According to ML-HSE06 on a learned potential's paths, Sr vacancy migration in O₁₃Sr₂Ti₆ (C2/m) (ion charge: 2, path: the easiest) has an activation energy for migration of 2.43 eV.
According to ML-r2SCAN on a learned potential's paths, Fe vacancy migration in CoFe₁₄Tc (Cmmm) (path: the easiest) has an activation energy for migration of 0.73 eV.
At the ML-HSE06 on a learned potential's paths level, S diffusing interstitially in BeIn₄MgS₄Te₄ (P4/nmm) (path: the easiest) shows an activation energy for migration of 0.69 eV.
According to ML-HSE06 on a learned potential's paths, Mg vacancy migration in BMgO₄Sc (Pnma) (ion charge: 2, path: the easiest) has an activation energy for migration of 1.27 eV.
According to ML-r2SCAN on a learned potential's paths, Al vacancy migration in ordered Ga₀.₅Al₀.₅N (P3m1) (ion charge: 3, path: the easiest) has an activation energy for migration of 2.37 eV.
At the ML-r2SCAN on a learned potential's paths level, Pt diffusing interstitially in Al₉LaPt₂ (I4₁/amd) (path: the easiest) shows an activation energy for migration of 1.26 eV.
At the ML-r2SCAN on a learned potential's paths level, La vacancy migration in AlAs₂La (Pmc2₁) (ion charge: 3, path: the easiest) shows an activation energy for migration of 1.56 eV.
According to ML-r2SCAN on a learned potential's paths, Nb vacancy migration in Nb₃Se (Pm3̄n) (path: the easiest) has an activation energy for migration of 1.46 eV.